Predictions of a model fitted to DFT for materials that may not exist

## PdSn2 [I4/mmm], (112) surface
ML-DFT (r2SCAN) results
surface energy: 0.55 J/m²